All values below are estimates from a machine-learned model of what the named method would give, not calculations or measurements. Some random noise has been added.

If estimated DFT-r2SCAN is used for an interstitial Co atom located at the Ge(111)/Ta5Sb4 (relaxed from COD 2008329) boundary (remark: an idealized interface), the resulting segregation energy is -2.1 eV.
We report the estimated DFT-r2SCAN dopant segregation energy (best interface site relative to the semiconductor interior, negative if the interface is preferred) for a single H interstitial at the interface that Si(100) forms with amorphous ErLaO3 (remark: an idealized interface; a learned potential made the glass) as -1.8 eV.
For reference, the estimated DFT-r2SCAN interfacial segregation energy (energy at the preferred interface site, taking the semiconductor interior as zero) for the Co interstitial where amorphous HfSiO4 meets Si(100) (remark: an idealized interface; a learned potential made the glass) is -0.2 eV.
Estimated DFT-r2SCAN puts the segregation energy (best interface site versus semiconductor bulk, negative values favour pile-up) for an extra Cr atom between lattice sites placed at the Au3Zn-on-Si(111) interface (remark: an idealized interface) at -0.9 eV.
Turning to Ru at an interstitial site at the Si(111) face beneath a layer of Lu3Si5 (remark: an idealized interface), the estimated DFT-r2SCAN dopant segregation energy (positive if the dopant prefers the semiconductor interior to every interface site) amounts to -2.4 eV.
The interface segregation energy (referenced to the dopant inside the semiconductor, negative if the best interface site attracts it) obtained with estimated DFT-r2SCAN for a single Se atom replacing Si at the Si(110) face beneath a layer of AuZn (remark: an idealized interface) is -1.7 eV.
Q: What is the estimated DFT-r2SCAN solute segregation energy (energy with the dopant at its preferred interface site less that with it in the semiconductor) for a substitutional Sb atom at the interface that Ge(100) forms with Ti5Si3 (remark: an idealized interface)? A: about -1.4 eV.
Result for one Sn atom in place of a host Ge atom at the interface between Zr3Si2 (U3Si2 type) and Ge(111) (remark: an idealized interface), estimated DFT-r2SCAN level, bulk-to-interface segregation energy: -0.47 eV.
Method: estimated DFT-r2SCAN; property: segregation energy per dopant atom; structure: one C atom in an interstitial position located at the Ge(100)/IrSn boundary (remark: an idealized interface); value: -2.6 eV.
Q: What is the estimated DFT-r2SCAN interfacial segregation energy for P on the Si sublattice sitting between the YSe film and the Si(100) surface (remark: an idealized interface)? A: about -0.7 eV.
For the Hf_i defect at the interface of amorphous Ge0.3Si0.7O2 on Si(100) (remark: an idealized interface; a learned potential made the glass), we find the estimated DFT-r2SCAN best-site segregation energy (interface minus semiconductor interior) to be -3.17 eV.
With estimated DFT-r2SCAN, the segregation energy (dopant energy at the best interface site minus that inside the semiconductor) for a substitutional N atom at the Si(100) face beneath a layer of BaGe6 (remark: an idealized interface) is about -2.2 eV.
The estimated DFT-r2SCAN value of the minimum segregation energy (interface minus semiconductor interior, at the most favourable site) for Ga at a site normally held by Si at the interface that SiGe(110) forms with Ca (fcc) (remark: an idealized interface) is -0.22 eV.
